Machine-learning estimates, not calculations

compound  functional  remark  result
Cu3Au (111)/LaInO3 (100)  estimated r2SCAN+rVV10  this method failed a lab check: a work of adhesion's change between two substrates  work of separation (WoS) 1.3 J/m^2
tetragonal CuMnAs (100)/fcc Al (111) interface  estimated r2SCAN+rVV10  -  work of interfacial separation 2.1 J/m^2
monoclinic Pt3Si (11-1)/L12 NbRh3 (110) interface  estimated r2SCAN+rVV10  -  work of interfacial separation 4.4 J/m^2
tetragonal Zr2Ni (211)/fcc Co (110) interface  estimated r2SCAN+rVV10  -  work of interfacial separation 4.3 J/m^2
I4/mcm CuAl2(101) on Cmce FeSi2(110)  estimated r2SCAN+rVV10  this method failed a lab check: work of separation  work of interfacial separation 2.9 J/m^2
L10 NbIr (101)/C15 ScNi2 (111) interface  estimated r2SCAN+rVV10  -  work of interfacial separation 4.6 J/m^2
orthorhombic HfSi (001)/orthorhombic TiSi (210) interface  estimated r2SCAN+rVV10  -  work of interfacial separation 2.3 J/m^2
Pm-3m AuZn(110) on Fm-3m PbTe(110)  estimated r2SCAN+rVV10  this method failed a lab check: work of separation  work of interfacial separation 1 J/m^2
hexagonal Co (10-11)/fcc Pt (111) interface  estimated r2SCAN+rVV10  -  work of interfacial separation 4.7 J/m^2
Sr(111) on LiAlO2(100) (γ-LiAlO2 structure)  estimated r2SCAN+rVV10  this method failed a lab check: a work of adhesion's change between two substrates  work of separation (WoS) 0.4 J/m^2
Li (110)/NiSi (111)  estimated r2SCAN+rVV10  this method has passed no lab check, and failed one on pairs that react  work of separation (WoS) 2.2 J/m^2
P21212 Pd7Se4(010) on P3221 SiO2(10-10)  estimated r2SCAN+rVV10  this method failed a lab check: work of separation  work of interfacial separation 1.6 J/m^2
trigonal Ni2In3 (0001)/cubic Ca (110) interface  estimated r2SCAN+rVV10  -  work of interfacial separation 2 J/m^2
Fm-3m Al(100) on P21/c Ca3WO6(001)  estimated r2SCAN+rVV10  this method failed a lab check: work of separation  work of interfacial separation 1.3 J/m^2
hexagonal CaIn2P2 (0001)/tetragonal La2O2Te (101) interface  estimated r2SCAN+rVV10  -  work of interfacial separation 0.8 J/m^2
Fm-3m DyH2(111) on I4/mcm Ni2B(110)  estimated r2SCAN+rVV10  -  work of interfacial separation 3.1 J/m^2
Fm-3m Pd(100) on P63/mmc Mg(0001)  estimated r2SCAN+rVV10  -  work of interfacial separation 3.9 J/m^2
hexagonal TaSi2 (10-10)/rhombohedral AlF3 (01-12) interface  estimated r2SCAN+rVV10  this method failed a lab check: work of separation  work of interfacial separation 0.8 J/m^2
hexagonal Nb2GaC (0001)/D03 LaMg3 (111) interface  estimated r2SCAN+rVV10  -  work of interfacial separation 3.1 J/m^2
rhombohedral Ti5Al2C3 (0001)/cubic GaAs (111)A interface  estimated r2SCAN+rVV10  this method failed a lab check: work of separation  work of interfacial separation 3 J/m^2
tetragonal Ga2AsP (100) [zincblende (110)]/hexagonal WS2 (0001) interface  estimated r2SCAN+rVV10  -  work of interfacial separation 0.3 J/m^2
Fm-3m Ir(110) on R-3m RbLaSe2(10-14)  estimated r2SCAN+rVV10  this method failed a lab check: work of separation  work of interfacial separation 1.6 J/m^2
P42/mnm CrO2(101) on R-3m PtCoO2(01-12)  estimated r2SCAN+rVV10  -  work of interfacial separation 1.8 J/m^2
delafossite PtCoO2 (01-12)/tetragonal Y2BiO2 (001) interface  estimated r2SCAN+rVV10  -  work of interfacial separation 3.1 J/m^2